orthorhombic Cu5Ru (131) (space group Cmmm, orthorhombic) by an ML model of the study of adsorption in HSE06+D4 (starting from r2SCAN's structures) -> H* adsorption energy ΔE_ads (hybrid DFT, HSE06+D4) -0.7 eV
monoclinic La4CuO7 (20-1) (space group C2/m, monoclinic) by ML-RPBE -> RPBE adsorption energy of OH 0.6 eV
hexagonal KLuSe2 (10-13) (space group P63/mmc, hexagonal) by an ML model of the study of adsorption in HSE06 (starting from r2SCAN+rVV10's structures) -> energy of adsorption of CO from the Heyd–Scuseria–Ernzerhof (HSE06) functional -0.5 eV
monoclinic Cu8AuAl2 (131) (space group C2/m, monoclinic) by ML-r2SCAN meta-GGA -> NH3 adsorption energy using the regularized-restored SCAN (r²SCAN) functional -0.8 eV
rhombohedral Ba2PdGe (0001) (space group R3m, rhombohedral) by ML-r2SCAN meta-GGA -> r²SCAN ΔE_ads(H) -0.6 eV
orthorhombic Mn7C3 (001) (space group Pnma, orthorhombic) by ML-BEEF-vdW, on RPBE's structures -> BEEF-vdW adsorption energy of OH -1.2 eV
GaIr3Al2 (space group P-3m1), (11-20) surface by ML-r2SCAN meta-GGA -> r²SCAN ΔE_ads(F) -0.8 eV
Ir5BiP (space group P4/mmm), (001) surface by ML-r2SCAN meta-GGA -> r²SCAN ΔE_ads(O) 0.2 eV
orthorhombic Y2FeC (013) (space group Immm, orthorhombic) by an ML model of the study of adsorption in HSE06+D4 (starting from r2SCAN's structures) -> adsorption energy E_ads of OH calculated using HSE06 with the D4 dispersion correction -2.7 eV
LaTiSi12 (space group C2/m), (201) surface by ML-RPBE -> RPBE adsorption energy of O -1.3 eV
orthorhombic Au5Al4 (101) (space group Ibam, orthorhombic) by ML-RPBE -> RPBE adsorption energy of H 0.0 eV
tetragonal VZr4C4 (100) (space group I4mm, tetragonal) by ML-RPBE -> RPBE adsorption energy of O -2.5 eV
tetragonal ZrY2SnN4 (100) (space group I-4, tetragonal) by an ML model of the study of adsorption in HSE06 (starting from r2SCAN's structures) -> H adsorption energy (HSE06) -0.7 eV
monoclinic MnHf5N6 (131) (space group C2/m, monoclinic) by ML-RPBE -> RPBE adsorption energy of OH -1.6 eV
hexagonal AcCu3 (10-10) (space group P63/mmc, hexagonal) by an ML model of the study of adsorption in HSE06+D4 (starting from r2SCAN's structures) -> adsorption energy E_ads of HCOO calculated using HSE06 with the D4 dispersion correction -3.2 eV
tetragonal PbLa2O2 (112) (space group I4/mmm, tetragonal) by ML-RPBE -> RPBE adsorption energy of N 0.2 eV